Estimates for ideal, clean interfaces

With estimated r2SCAN+rVV10, we obtain for cubic GaSb(100) with a tetragonal MgSiAs₂(001) overlayer a work of separation per unit area of 2.4 J/m^2.
Calculations on I41/amd MoB(001) on Fm-3m Pt(100) with estimated r2SCAN+rVV10 yield a work of separation per unit area of 4.8 J/m^2.
Calculations on Pm-3m MgPd(100) on P6422 TaSi2(0001) with estimated r2SCAN+rVV10 yield a work of separation per unit area of 3.5 J/m^2.
With estimated r2SCAN+rVV10, we obtain for cubic Mg₂Ge(110) with a L21 Co₂FeAl(110) overlayer (remark: this method failed a lab check: work of separation) a work of separation per unit area of 2.3 J/m^2.
With estimated r2SCAN+rVV10, we obtain for perovskite CaSnO₃(001) with a L21 Co₂FeAl(110) overlayer (remark: this method failed a lab check: work of separation) a work of separation per unit area of 2.2 J/m^2.
With estimated r2SCAN+rVV10, we obtain for bcc Cr(100) with a WC-type ZrTe(112̄0) overlayer a work of separation per unit area of 1.6 J/m^2.
Calculations on tetragonal NbAs(103) with an orthorhombic Pd₃Te₂(110) overlayer with estimated r2SCAN+rVV10 yield a work of separation per unit area of 1.8 J/m^2.
Calculations on P4/mmm PdHg(111) on P31c Si3N4(10-10) with estimated r2SCAN+rVV10 (remark: this method failed a lab check: work of separation) yield a work of separation per unit area of 1.8 J/m^2.
With estimated r2SCAN+rVV10, we obtain for cubic MgS(100) with a tetragonal SnO₂(110) overlayer a work of separation per unit area of 0.8 J/m^2.
Calculations on Os(0001)/TaN-terminated TaN(101̄1) (tungsten carbide type) with estimated r2SCAN+rVV10 (remark: this method has passed no lab check, and failed one on pairs that react) yield an interface separation energy of 4.1 J/m^2.
Calculations on monoclinic TaSe₃(101̄) with a fcc Rh(110) overlayer with estimated r2SCAN+rVV10 yield a work of separation per unit area of 1.5 J/m^2.
With estimated r2SCAN+rVV10, we obtain for tetragonal Hf₅Te₄(110) with an orthorhombic Ru₅Si₃(100) overlayer a work of separation per unit area of 2.5 J/m^2.
With estimated r2SCAN+rVV10, we obtain for tetragonal Cu₂ZnGeS₄(001) with a hexagonal Re(101̄0) overlayer (remark: this method failed a lab check: work of separation) a work of separation per unit area of 1.9 J/m^2.
With estimated r2SCAN+rVV10, we obtain for body-centered tetragonal In(001) with a tetragonal Ta₂B(211) overlayer a work of separation per unit area of 2.5 J/m^2.
Calculations on fcc Cu(110) with a bcc Li(110) overlayer with estimated r2SCAN+rVV10 yield a work of separation per unit area of 2.2 J/m^2.
With estimated r2SCAN+rVV10, we obtain for I41/amd Mo2N(100) on I4/mmm MoSi2(101) a work of separation per unit area of 3.2 J/m^2.
Calculations on SiO₂(101) (P4₁2₁2) with an orthorhombic Ni₃B(010) overlayer with estimated r2SCAN+rVV10 (remark: this method failed a lab check: work of separation) yield a work of separation per unit area of 2.3 J/m^2.
With estimated r2SCAN+rVV10, we obtain for AgMg(110)/HfO₂(111) (baddeleyite type) (remark: this method failed a lab check: a work of adhesion's change between two substrates) an interface separation energy of 0.9 J/m^2.
Calculations on orthorhombic FeAl₆(111) with an orthorhombic CuTe(001) overlayer with estimated r2SCAN+rVV10 yield a work of separation per unit area of 0.5 J/m^2.
Calculations on hexagonal LiPd(101̄1) with a β-Ta₂N(101̄0) overlayer with estimated r2SCAN+rVV10 yield a work of separation per unit area of 2.9 J/m^2.
With estimated r2SCAN+rVV10, we obtain for hexagonal Mg(101̄0) with a cubic Laves phase ZrW₂(110) overlayer a work of separation per unit area of 2.8 J/m^2.
With estimated r2SCAN+rVV10, we obtain for P42/mnm MoO2(100) on Pm-3m SrHg(111) a work of separation per unit area of 1.9 J/m^2.
Calculations on cubic ZnS(111)A with a scheelite CaWO₄(112) overlayer with estimated r2SCAN+rVV10 yield a work of separation per unit area of 0.7 J/m^2.
Calculations on orthorhombic SrH₂(011) with a hexagonal YB₂(101̄1) overlayer with estimated r2SCAN+rVV10 (remark: this method failed a lab check: work of separation) yield a work of separation per unit area of 1.3 J/m^2.